Estimates for ideal, clean interfaces

ML-r2SCAN+rVV10 gives P6/mmm HfB₂(101̄1) deposited on F4̄3m ZnTe(110) (remark: this method failed a lab check: work of separation) a work of separation W_sep of 1.2 J/m².

ML-r2SCAN+rVV10 gives Pm3̄m BaZrO₃(110) deposited on Fm3̄m PbSe(100) a work of separation W_sep of 0.68 J/m².

ML-r2SCAN+rVV10 predicts that P42/mnm V8N(110) on Cmcm NiB(110) has a work of separation W_sep of 6.09 J/m².

ML-r2SCAN+rVV10 gives P-6m2 TaN(11-20) on Fd-3m ScNi2(111) a work of separation W_sep of 3.95 J/m².

ML-r2SCAN+rVV10 gives Pm3̄m Cu₃Au(111) deposited on P6/mmm La₁₀Si₈O₃(101̄0) a work of separation W_sep of 2.37 J/m².

ML-r2SCAN+rVV10 gives Fm3̄m Cu(110) deposited on I4/mmm NbPd₃(101) a work of separation W_sep of 4.35 J/m².

ML-r2SCAN+rVV10 predicts that Pm3̄m MgAu(110) deposited on Pnma GdGaO₃(100) (remark: this method failed a lab check: work of separation) has a work of separation W_sep of 1.16 J/m².

ML-r2SCAN+rVV10 predicts that C2/m Ta₂Te₃(201̄) deposited on Fd3̄m Ge(111) (remark: this method failed a lab check: work of separation) has a work of separation W_sep of 0.65 J/m².

ML-r2SCAN+rVV10 predicts that I4/m Ti₅Te₄(100) deposited on R3̄m RbLuO₂(101̄4) (remark: this method failed a lab check: work of separation) has a work of separation W_sep of 0.27 J/m².

ML-r2SCAN+rVV10 gives Cmcm ScGe(010) deposited on Pnma IrGe(001) a work of separation W_sep of 2.5 J/m².

ML-r2SCAN+rVV10 gives P6₃/mmc C(0001) deposited on Fm3̄m CoSi₂(110) a work of separation W_sep of 0.35 J/m².

ML-r2SCAN+rVV10 predicts that La(001)/HfO₂(111) (baddeleyite structure) (remark: this method failed a lab check: a work of adhesion's change between two substrates) has a work of separation W_sep of 1.4 J/m².

ML-r2SCAN+rVV10 predicts that I-4 Ni3P(101) on Fm-3m Au(111) has a work of separation W_sep of 2.44 J/m².

ML-r2SCAN+rVV10 predicts that Pnma Pt₂Ge₃(201) deposited on R3̄m TlErS₂(0001) (remark: this method failed a lab check: work of separation) has a work of separation W_sep of 0.48 J/m².

ML-r2SCAN+rVV10 gives Hf(0001)/TiSi₂(001) (C49 structure) (remark: this method has passed no lab check, and failed one on pairs that react) a work of separation W_sep of 4.07 J/m².

ML-r2SCAN+rVV10 gives P4/mmm CoPt(100) deposited on Im3̄m Ta(111) a work of separation W_sep of 5.24 J/m².